La2CoScO6 (space group Fm-3m); ML-r2SCAN+U; distance to the next conduction band of its spin 0.02 eV
La2NiIrO6 (space group P-1); ML-r2SCAN+U; distance to the next conduction band of its spin 0.99 eV
ErLuCrCoP2O11 (space group P-1); ML-r2SCAN+U; distance to the next conduction band of its spin 0.07 eV
LiCe2RhO6 (space group P21/c); ML-r2SCAN meta-GGA; distance to the next conduction band of its spin 0.00 eV
SrYMnS4 (space group P-1); ML-r2SCAN meta-GGA; distance to the next conduction band of its spin 0.16 eV
Mn8SiGeTe4 (space group I4/mmm); ML-r2SCAN+rVV10; distance to the next conduction band of its spin 0.04 eV
Li3Cr2(PO4)2F2 (space group P-1); ML-r2SCAN+U+rVV10; distance to the next conduction band of its spin 0.22 eV
Pr7Y14VNi2I36 (space group P-1); ML-r2SCAN+rVV10; distance to the next conduction band of its spin 0.04 eV
CrAs2HO7 (space group Pmna); ML-r2SCAN+U; distance to the next conduction band of its spin 0.09 eV
CeRuO3 (space group Ibca); ML-r2SCAN+U; distance to the next conduction band of its spin 0.01 eV
KCu2Mo2O10H3 (space group C2/m); ML-r2SCAN+U; distance to the next conduction band of its spin 0.02 eV
BiHgNpO6 (space group P-31c); ML-r2SCAN+U; distance to the next conduction band of its spin 0.00 eV
Tl8H12IrRh (space group P-1); ML-r2SCAN+U+rVV10; distance to the next conduction band of its spin 0.21 eV
MgFe(TeO3)2 (space group C2/c); ML-r2SCAN+U; distance to the next conduction band of its spin 0.07 eV
TiMnIr2Pb2O12 (space group P-1); ML-r2SCAN+U; distance to the next conduction band of its spin 0.09 eV
C8H7CuF3Cl4O4S (space group Cc); ML-r2SCAN+rVV10; distance to the next conduction band of its spin 0.02 eV
K6Ti2Cu3Pt4O18 (space group C2/c); ML-r2SCAN meta-GGA; distance to the next conduction band of its spin 0.01 eV
Li4Pu3Si4O17 (space group C2/m); ML-r2SCAN meta-GGA; distance to the next conduction band of its spin 0.09 eV
CdNiF5 (space group C2/c); ML-r2SCAN+U; distance to the next conduction band of its spin 0.66 eV
FeScTaO5 (space group Cmc21); ML-r2SCAN+U; distance to the next conduction band of its spin 0.02 eV
Cs3Mo2I9 (space group P63/mmc); ML-r2SCAN+U+rVV10; distance to the next conduction band of its spin 0.01 eV
VTi3Sb2(PO4)6 (space group P1); ML-r2SCAN+U; distance to the next conduction band of its spin 0.04 eV
NaFeCu2As2F18 (space group P-1); ML-r2SCAN+U; distance to the next conduction band of its spin 0.23 eV
Cs2NiCrS4 (space group P6322); ML-r2SCAN+rVV10; distance to the next conduction band of its spin 0.01 eV
C14H20NiN18Se2 (space group P-1); ML-r2SCAN+rVV10; distance to the next conduction band of its spin 0.09 eV
Sn3CoBr8 (space group R-3m); ML-r2SCAN+U+rVV10; distance to the next conduction band of its spin 0.36 eV
NiGa2Cl8 (space group C2/m); ML-r2SCAN+U+rVV10; distance to the next conduction band of its spin 0.04 eV
Pu3Zn3InBiF24 (space group I-4m2); ML-r2SCAN+U; distance to the next conduction band of its spin 0.03 eV
Na4Li3GdSc2Br6Cl12 (space group P2/c); ML-r2SCAN+rVV10; distance to the next conduction band of its spin 0.02 eV
C22H32MnN12O10 (space group P-1); ML-r2SCAN+rVV10; distance to the next conduction band of its spin 0.14 eV
Mg6Fe5S15 (space group P1); ML-r2SCAN+U; distance to the next conduction band of its spin 0.09 eV
NaFe3(SeO4)2(OH)6 (space group R-3m); ML-r2SCAN+U; distance to the next conduction band of its spin 0.03 eV